ML estimates for materials that may not exist:

ML-r²SCAN predicts that Na3Si(NO3)F6 (space group P63/mmc) has an estimated band gap of 3.9 eV.